These calculated values have been blurred a little, so none is exact.

If you need the E_b (neutral pair from neutral constituents, > 0 is attractive) for a complex of a F interstitial and a substitutional N impurity at the O site in IGZO (P2/m, No. 10, ordered alloy structure) (remark: N_O–F_i(0) can rearrange into a lower defect; the host may rearrange around N_O–F_i(0); N_O–F_i can rearrange into a lower defect; F_i can rearrange into a lower defect), approximate HSE gives 1.37 eV.
The table lists the approximate HSE E_b (neutral pair from neutral constituents, > 0 is attractive) for a complex of a substitutional Mg impurity at the Ga site and a substitutional Cl impurity at the O site in monoclinic gallium(III) oxide as 4.05 eV.
The entry for Al on Si's site next to Zn on Si's site in diamond cubic Si (Fd-3m) records the approximate HSE E_b (neutral pair from neutral constituents, > 0 is attractive) as 1.55 eV.
When a complex of a H interstitial and a H interstitial in c-silicon is treated with approximate HSE, the E_b (neutral pair from neutral constituents, > 0 is attractive) is about 2.3 eV.
We consider a complex of a Ga-site vacancy and a substitutional Zn impurity at the Ga site in zinc-blende gallium phosphide (F-43m, No. 216) (remark: Zn_Ga–v_Ga(0) can rearrange into a lower defect; the host may rearrange around Zn_Ga–v_Ga(0); Zn_Ga–v_Ga can rearrange into a lower defect; v_Ga can rearrange into a lower defect), for which the approximate HSE E_b (neutral pair from neutral constituents, > 0 is attractive) is 0.3 eV.
Going by approximate HSE, the E_b (neutral pair from neutral constituents, > 0 is attractive) for interstitial O next to interstitial O in diamond cubic Si (Fd-3m) should be about 0.42 eV.
What does approximate HSE give for the E_b (neutral pair from neutral constituents, > 0 is attractive) of a complex of a substitutional Y impurity at the La site and a substitutional Al impurity at the La site in A-type lanthana? about 0.4 eV.
For the E_b (neutral pair from neutral constituents, > 0 is attractive) of a complex of a substitutional Mg impurity at the Ga site and a substitutional B impurity at the Ga site in hexagonal gallium nitride, approximate HSE yields about 0.9 eV.
For the E_b (neutral pair from neutral constituents, > 0 is attractive) of a complex of a substitutional Mg impurity at the B site and a substitutional C impurity at the N site in cubic boron nitride, approximate HSE yields 1.42 eV.
Based on approximate HSE, the E_b (neutral pair from neutral constituents, > 0 is attractive) for a complex of a substitutional Sn impurity at the Ga site and a substitutional In impurity at the Ga site in zinc-blende gallium arsenide is estimated at about 0.1 eV.
For the E_b (neutral pair from neutral constituents, > 0 is attractive) for a complex of a Ga-site vacancy and a substitutional Ca impurity at the Ga site in wurtzite gallium nitride (remark: the host may rearrange around Ca_Ga–v_Ga(0); Ca_Ga–v_Ga can rearrange into a lower defect), the approximate HSE value is about 2.16 eV.
In the approximate HSE description of Si on Ga's site next to Zr on Ga's site in β-Ga2O3 (C2/m), the E_b (neutral pair from neutral constituents, > 0 is attractive) is about 0.4 eV.
Based on approximate HSE, the E_b (neutral pair from neutral constituents, > 0 is attractive) for a complex of a Li interstitial and a substitutional Zn impurity at the Ga site in monoclinic gallium(III) oxide is estimated at about 3.69 eV.
Based on approximate HSE, the E_b (neutral pair from neutral constituents, > 0 is attractive) for Mo on In's site next to interstitial H in bixbyite In2O3 (Ia-3) is estimated at about -0.03 eV.
[approximate HSE] The E_b (neutral pair from neutral constituents, > 0 is attractive) for Ca on Al's site next to Y on Al's site in α-Al2O3 (R-3c) is about 0.33 eV.
Within approximate HSE, the E_b (neutral pair from neutral constituents, > 0 is attractive) for a complex of a substitutional P impurity at the N site and a substitutional Fe impurity at the Ga site in wurtzite gallium nitride (P63mc, No. 186) comes to 0.1 eV.
Within approximate HSE, the E_b (neutral pair from neutral constituents, > 0 is attractive) for a complex of a substitutional Y impurity at the Al site and a substitutional C impurity at the Al site in α-aluminum oxide comes to 0.46 eV.
For the E_b (neutral pair from neutral constituents, > 0 is attractive) of a complex of a substitutional P impurity at the C site and a substitutional O impurity at the C site in 4H-silicon carbide, approximate HSE yields about 0.9 eV.
